Output of a DFT surrogate for possibly hypothetical materials:

1. Sc9In3O2 in C2/m, no. 12: ML-r²SCAN, quasi-harmonic to first order mean linear thermal expansion at 300 K by r2SCAN 11.4 10⁻⁶/K
2. BeC2 in P6/mmm, no. 191: ML-r²SCAN, quasi-harmonic to first order mean linear thermal expansion at 300 K by r2SCAN 8.2 10⁻⁶/K
3. Li8Ge3 in P-4m2, no. 115: ML-r²SCAN mean linear thermal expansion at 300 K 29.4 ppm/K
4. SrGd2O4 in Pnma, no. 62: ML-r²SCAN mean linear thermal expansion at 300 K 11.2 ppm/K